Estimated by a model fitted to DFT

| Crystal | Functional | Remark | Work of separation [J m⁻²] |
|---|---|---|---|
| Cs2HgO2(001)/PbCl2(100) stack | ML-r²SCAN+rVV10 | - | 0.2 |
| fcc Co(110)/FeSe2(010) stack | ML-r²SCAN+rVV10 | this method failed a lab check: work of separation | 2.36 |
| SrPd5(0001)/CuTe(001) stack | ML-r²SCAN+rVV10 | - | 1.58 |
| trigonal SiO2(01-11)/RbLuO2(10-14) stack | ML-r²SCAN+rVV10 | - | 0.99 |